ML-r2SCAN predicts that Mg₄In₇Al intermetallic [#12] has a predicted E_gap of 0.00 eV.

ML-r2SCAN predicts that rubidium barium vanadium oxide (RbBa₂VO₅) [#140] has a predicted E_gap of 2.03 eV.

ML-r²SCAN+U gives ZnNiSnO₉P₂ [#62] a predicted E_gap of 3.24 eV.

ML-r²SCAN+rVV10 predicts that Na5In3Ni10Te9 [Cmmm] has a predicted E_gap of 0.00 eV.

ML-r2SCAN gives calcium nickel chloride (CaNi₂Cl₆) [#72] a predicted E_gap of 2.06 eV.

ML-r2SCAN predicts that GaBa₂TeO₆ [#166] has a predicted E_gap of 0.00 eV.

ML-r2SCAN gives SrSiAs₂O₈ [#12] a predicted E_gap of 4.28 eV.

ML-r²SCAN+rVV10 predicts that lanthanum aluminum germanide (La₄AlGe₃) [#185] has a predicted E_gap of 0.00 eV.